Rough figures, taken from calculations and perturbed at random

compound  space group  system  theory  remark  result
diamond  -  Al_C-Si_C complex  approximate HSE06  -  complex binding energy for total charge 0 -1.7 eV
wurtzite AlN  -  single Ga atom replacing Al paired with B on the Al sublattice at nearest-neighbour distance  approximate HSE06  -  complex binding energy with E_F at mid-gap 0.49 eV
polar orthorhombic HfO2  -  C substituting for O beside a C atom occupying an O site  approximate HSE06  C_O–C_O(+4) may not be converged; a level of C_O–C_O may be missing  pair binding energy (C_O(+2) + C_O(+2) → C_O–C_O(+4)) 4.4 eV
corundum (Al2O3)  -  complex of the O vacancy and a vacant O site  approximate HSE06  v_O–v_O(-4) may not be converged; the host may rearrange around v_O–v_O(-4)  defect-pair binding energy for v_O(-2) + v_O(-2) → v_O–v_O(-4) 1.15 eV
tetragonal SrTiO3  I4/mcm  nearest-neighbor pair of a F_O substitution and substitutional Al on the Ti sublattice  approximate HSE06  sensitive to the host's soft mode; the perfect host can distort, which the reference lacks  fixed-charge binding energy for Al_Ti(0) + F_O(+1) → Al_Ti–F_O(+1) -0.24 eV
4H-SiC  P63mc  one Be atom in place of a host Si atom in the first coordination shell of Sc on the Si sublattice  approximate HSE06  Be_Si–Sc_Si can rearrange into a lower defect  binding energy (positive if they attract) (Be_Si(-1) + Sc_Si(0) → Be_Si–Sc_Si(-1)) 0.96 eV
m-ZrO2  -  complex of niobium in place of one zirconium atom and a scandium atom occupying a zirconium site  approximate HSE06  -  fixed-charge binding energy (q = +1) -0.12 eV
quartz (SiO2)  P3221  complex of a B_Si substitution and a H atom at an interstitial site  approximate HSE06  -  Fermi-level-dependent binding energy at mid-gap 2.56 eV
HfZrO4  Pc  Sc on Hf's site next to Y on Hf's site, an ordered alloy  approximate HSE06  -  fixed-charge binding energy (q = -2) -0.41 eV
cubic InP  F-43m  substitutional Se on the P sublattice beside Se in place of one P atom  approximate HSE06  -  binding energy of the complex formed via Se_P(+1) + Se_P(+1) → Se_P–Se_P(+2) -0.23 eV
rutile SnO2  P42/mnm  F_O-Ta_Sn complex  approximate HSE06  -  binding energy (attraction positive) for F_O(+1) + Ta_Sn(+1) → F_O–Ta_Sn(+2) -0.72 eV
wurtzite ZnO  -  Li on Zn's site next to Li on Zn's site  approximate HSE06  a level of Li_Zn(0) may be missing; Li_Zn probably holds its hole too weakly here  complex binding energy, Li_Zn(0) + Li_Zn(0) → Li_Zn–Li_Zn(0) 0.63 eV
bixbyite In2O3  Ia-3  empty O lattice site and F substituting for O side by side  approximate HSE06  -  defect-pair binding energy for F_O(+1) + v_O(+1) + e⁻ → F_O–v_O(+1) -0.06 eV
rhombohedral LaAlO3  -  vacant La site and substitutional Hf on the Al site side by side  approximate HSE06  the host may rearrange around Hf_Al–v_La(0)  binding energy (positive if they attract) (between neutral defects) 5.72 eV
A-La2O3  -  nearest-neighbour configuration of the Al-on-La substitution and the Al_La substitutional defect  approximate HSE06  some electrons of Al_La–Al_La(-2) may be the host's own  binding energy of the complex formed via Al_La(-1) + Al_La(-1) → Al_La–Al_La(-2) -0.49 eV
anatase TiO2  -  F substituting for O with N substituting for O as its nearest neighbour  approximate HSE06  F_O–N_O(+6) has rearranged away from the named sites; F_O–N_O(+6) may not be converged  defect-pair binding energy for F_O(+1) + N_O(+5) → F_O–N_O(+6) 0.09 eV
Si2N2O  Cmc21  V_O defect with an interstitial H atom as its nearest neighbour  approximate HSE06  the atom fills the vacancy  neutral-state association energy 1.26 eV
diamond cubic Si  -  Bi on Si's site next to Zn on Si's site  approximate HSE06  -  binding energy (positive if they attract) (Fermi level at mid-gap) 1.41 eV
zinc-blende GaAs  -  nearest-neighbor pair of nitrogen replacing an arsenic atom and a gallium atom occupying an arsenic site  approximate HSE06  -  binding energy, neutral complex from neutral partners 0.32 eV
zinc-blende CdTe  -  Ga_Cd-Ga_Cd complex  approximate HSE06  -  defect-pair binding energy for Ga_Cd(+1) + Ga_Cd(+1) + 2 e⁻ → Ga_Cd–Ga_Cd(0) 0.07 eV
beta-Ga2O3  C2/m  complex of Hf at a Ga site and a Zr atom occupying a Ga site  approximate HSE06  -  binding energy for all-neutral constituents 0 eV
InGaZnO4  P2/m  Sn on In's site next to interstitial O, an ordered alloy  approximate HSE06  Sn_In–O_i(-1) is lower with its parts further apart  binding energy (positive if they attract) (Sn_In(+1) + O_i(-2) → Sn_In–O_i(-1)) 0.09 eV
c-BAs  -  As_B-C_As pair  approximate HSE06  As_B–C_As can rearrange into a lower defect  binding energy (positive if they attract) (Fermi level at the conduction band's bottom) 0.94 eV
zircon-type HfSiO4  -  complex of Al replacing a Si atom and an Al_Si substitution  approximate HSE06  the host may rearrange around Al_Si–Al_Si(+1)  binding energy (positive if they attract) (Al_Si(0) + Al_Si(+1) → Al_Si–Al_Si(+1)) 0.66 eV
h-BN  P63/mmc  Mg in place of one B atom paired with Mg substituting for B  approximate HSE06  Mg_B–Mg_B(+2) can rearrange into a lower defect; the host may rearrange around Mg_B–Mg_B(+2); Mg_B–Mg_B can rearrange into a lower defect  pair binding energy (Mg_B(+1) + Mg_B(+1) → Mg_B–Mg_B(+2)) 1.96 eV
beta-Si3N4  P63/m  nearest-neighbor pair of a H_i interstitial and a B_Si substitution  approximate HSE06  -  binding energy evaluated at mid-gap 1.07 eV
fluorite CaF2  -  interstitial H next to interstitial H  approximate HSE06  -  neutral-state association energy 4.33 eV
bulk 2H-MoS2  -  Re_Mo-V_S pair  approximate HSE06  the donor level of Re_Mo is probably too deep  fixed-charge binding energy for Re_Mo(0) + v_S(-1) → Re_Mo–v_S(-1) 1.12 eV
rock-salt MgO  -  Li on Mg's site next to a vacancy of Mg  approximate HSE06  the host may rearrange around Li_Mg–v_Mg(+1)  binding energy of the complex formed via Li_Mg(0) + v_Mg(+1) → Li_Mg–v_Mg(+1) 1.25 eV
diamond-cubic Ge  Fd-3m  nearest-neighbour pair of a single S atom replacing Ge and interstitial O  approximate HSE06  -  binding energy (positive if they attract) (S_Ge(+2) + O_i(0) → S_Ge–O_i(+2)) -0.28 eV
wurtzite GaN  -  Zn_Ga substitutional defect immediately neighbouring Mn occupying one Ga site  approximate HSE06  -  complex binding energy for total charge -1 0.03 eV